Machine-learning estimates, not calculations

TaSe3(001)/InSe(0001) (P63/mmc)
functional: ML-predicted r²SCAN+rVV10
remark: this method failed a lab check: work of separation
separation work: 0.25 J/m²

Nb2AlC(10-10)/NaCl(110)
functional: ML-predicted r²SCAN+rVV10
remark: this method failed a lab check: work of separation
separation work: 0.49 J/m²

Cu(100)/GaAs(111)B
functional: ML-predicted r²SCAN+rVV10
remark: this method failed a lab check: work of separation
separation work: 1.96 J/m²

NdCd(100)/Ni2In3(10-10)
functional: ML-predicted r²SCAN+rVV10
separation work: 2.84 J/m²

Fm-3m Ir(100) on P21/c MoO2(010)
functional: ML-predicted r²SCAN+rVV10
separation work: 2.41 J/m²

FeCo(110)/Cu3Au(100)
functional: ML-predicted r²SCAN+rVV10
separation work: 3.62 J/m²

R-3m RbHoS2(10-14) on R-3m CuFeO2(01-12)
functional: ML-predicted r²SCAN+rVV10
separation work: 0.69 J/m²

Ta2GaC(0001)/InSe(0001) (P63/mmc)
functional: ML-predicted r²SCAN+rVV10
remark: this method failed a lab check: work of separation
separation work: 1.87 J/m²

MgB2(10-10)/NbAs(001)
functional: ML-predicted r²SCAN+rVV10
separation work: 5.08 J/m²

AlN(10−10) (wurtzite structure) with an Ag(111) overlayer
functional: ML-predicted r²SCAN+rVV10
remark: this method failed its lab check
ideal work of separation (W_sep): 1.52 J/m²

ZrNi3(10-10)/TiNb3O6(10-11)
functional: ML-predicted r²SCAN+rVV10
remark: this method failed a lab check: work of separation
separation work: 1.67 J/m²

ScNi2(110)/KBr(100)
functional: ML-predicted r²SCAN+rVV10
remark: this method failed a lab check: work of separation
separation work: 0.65 J/m²

ThIr5(10-10)/CuPN2(100)
functional: ML-predicted r²SCAN+rVV10
remark: this method failed a lab check: work of separation
separation work: 3.65 J/m²

CuInSe2(110)/La2O2Se(0001)
functional: ML-predicted r²SCAN+rVV10
separation work: 0.56 J/m²

BaZnO2(01-12)/MgO(100)
functional: ML-predicted r²SCAN+rVV10
separation work: 0.86 J/m²

Sr-terminated SrMoO3(001) (cubic perovskite structure) with a La(001) overlayer
functional: ML-predicted r²SCAN+rVV10
remark: this method has passed no lab check, and failed one on pairs that react
ideal work of separation (W_sep): 1.31 J/m²

P63/mmc Ho(0001) on Fm-3m K2SnCl6(111)
functional: ML-predicted r²SCAN+rVV10
remark: this method failed a lab check: work of separation
separation work: 1.84 J/m²

TaSi2(0001)/ZnO2H2(010)
functional: ML-predicted r²SCAN+rVV10
remark: this method failed a lab check: work of separation
separation work: 1.75 J/m²

I4/mmm Hf3Te2(001) on I41/amd TiO2(112)
functional: ML-predicted r²SCAN+rVV10
remark: this method failed a lab check: work of separation
separation work: 0.38 J/m²

Ni3Si(100)/BaMoO3(110)
functional: ML-predicted r²SCAN+rVV10
separation work: 1.99 J/m²

Cu3Au(110)/ThSiO4(110)
functional: ML-predicted r²SCAN+rVV10
remark: this method failed a lab check: work of separation
separation work: 1.16 J/m²

Fm-3m ZrC(100) on I4/mcm Nb5Ge3(110)
functional: ML-predicted r²SCAN+rVV10
separation work: 2.89 J/m²

NbIr(110)/ScNiSb(100)
functional: ML-predicted r²SCAN+rVV10
remark: this method failed a lab check: work of separation
separation work: 3.26 J/m²

P-3m1 NiTe2(0001) on Pna21 MgGeN2(100)
functional: ML-predicted r²SCAN+rVV10
remark: this method failed a lab check: work of separation
separation work: 0.89 J/m²

Pm-3m FeRh(110) on Fm-3m CdF2(111)
functional: ML-predicted r²SCAN+rVV10
remark: this method failed a lab check: work of separation
separation work: 1.24 J/m²

CuSe2(101)/TaRuSb(100)
functional: ML-predicted r²SCAN+rVV10
remark: this method failed a lab check: work of separation
separation work: 2.36 J/m²

ScPd3(100)/PtS(101)
functional: ML-predicted r²SCAN+rVV10
remark: this method failed a lab check: work of separation
separation work: 2.67 J/m²

Rh(111) on B-ended ZrB2(0001) (aluminium diboride structure)
functional: ML-predicted r²SCAN+rVV10
remark: this method has passed no lab check, and failed one on pairs that react
ideal work of separation (W_sep): 5.38 J/m²

MnO2(100)/SiC(100) (F-43m)
functional: ML-predicted r²SCAN+rVV10
separation work: 4.21 J/m²

BN(110) (zinc blende structure) with an Al3Sc(111) overlayer
functional: ML-predicted r²SCAN+rVV10
remark: this method failed its lab check
ideal work of separation (W_sep): 1.51 J/m²

K(110) on HfO2(210) (polar orthorhombic hafnia structure)
functional: ML-predicted r²SCAN+rVV10
remark: this method failed a lab check: a work of adhesion's change between two substrates
ideal work of separation (W_sep): 0.85 J/m²

Sr(0001)/Ni(111)
functional: ML-predicted r²SCAN+rVV10
separation work: 2.47 J/m²